Machine-learning estimates for materials that may not exist (not simulated directly):

1. orthorhombic Zr2Co2Ga in Immm, no. 71: ML-r2SCAN K0 145 GPa
2. orthorhombic TbYCuSn4Pd in Cmcm, no. 63: ML-r2SCAN K0 81 GPa
3. triclinic Mn2VF8 in P-1, no. 2: ML-r²SCAN+U K0 48.9 GPa
4. triclinic HfScCu6 in P-1, no. 2: ML-r2SCAN K0 132 GPa